{"formula": "amorphous Si76Hf24 oxynitride with 5% N", "xc": "ML-r2SCAN+rVV10", "remark": "a learned potential made the glass", "Young's modulus E [GPa]": 79}
{"formula": "glassy Si0.84B0.16O0.43N", "xc": "ML-r2SCAN+rVV10", "remark": "a learned potential made the glass", "Young's modulus E [GPa]": 194}
{"formula": "glassy Si52Te27Sb21", "xc": "ML-r2SCAN+rVV10", "remark": "a learned potential made the glass", "Young's modulus E [GPa]": 42.5}
{"formula": "amorphous Ga77Ge23 oxide", "xc": "ML-r2SCAN+rVV10", "remark": "a learned potential made the glass", "Young's modulus E [GPa]": 103}
{"formula": "glassy Si0.68Al0.32O1.34N0.33", "xc": "ML-r2SCAN+rVV10", "remark": "a learned potential made the glass", "Young's modulus E [GPa]": 117}
{"formula": "glassy Si0.59Al0.21La0.2O0.72N0.72", "xc": "ML-r2SCAN+rVV10", "remark": "a learned potential made the glass", "Young's modulus E [GPa]": 135}
{"formula": "melt-quenched amorphous Ta80Mo16Ni4", "xc": "ML-r2SCAN", "remark": "a learned potential made the glass; the modulus is about 15% above a fully relaxed glass's", "Young's modulus E [GPa]": 144}
{"formula": "melt-quenched amorphous Mo94Hf6", "xc": "ML-r2SCAN", "remark": "a learned potential made the glass; the modulus is about 15% above a fully relaxed glass's", "Young's modulus E [GPa]": 159}
{"formula": "glassy C0.32H0.3Si0.24N0.14 (density 2.013 g/cm³)", "xc": "ML-r2SCAN+rVV10", "remark": "a learned potential made the glass", "Young's modulus E [GPa]": 110}
{"formula": "glassy Hf0.48Mg0.33Ba0.19O1.35N0.09", "xc": "ML-r2SCAN+rVV10", "remark": "a learned potential made the glass", "Young's modulus E [GPa]": 102}
{"formula": "glassy Te56Se31P13", "xc": "ML-r2SCAN+rVV10", "remark": "a learned potential made the glass", "Young's modulus E [GPa]": 17.6}
{"formula": "melt-quenched amorphous Fe58Zr31B11", "xc": "ML-r2SCAN", "remark": "a learned potential made the glass; the modulus is about 15% above a fully relaxed glass's", "Young's modulus E [GPa]": 110}
{"formula": "glassy WO3/In2O3-doped ZnO (12.8 mol% WO3 and 7 mol% In2O3)", "xc": "ML-r2SCAN+rVV10", "remark": "a learned potential made the glass", "Young's modulus E [GPa]": 86}
{"formula": "glassy Ga2O3-SnO2-Al2O3-ZnO (40.3 mol% SnO2, 10.4 mol% ZnO and 6 mol% Al2O3, balance Ga2O3)", "xc": "ML-r2SCAN+rVV10", "remark": "a learned potential made the glass", "Young's modulus E [GPa]": 126}
{"formula": "glassy Se82Si11As7", "xc": "ML-r2SCAN+rVV10", "remark": "a learned potential made the glass", "Young's modulus E [GPa]": 11.9}
{"formula": "amorphous Al75H16Ti9 at 1.981 g/cm³", "xc": "ML-r2SCAN+rVV10", "remark": "a learned potential made the glass", "Young's modulus E [GPa]": 87}